Within ML-r²SCAN+rVV10 with HSE06 band edges, P-3m1 MgAl2C2(0001) on Pnma ScAlO3(001) is found to have a valence offset (film less substrate) of 3.62 eV.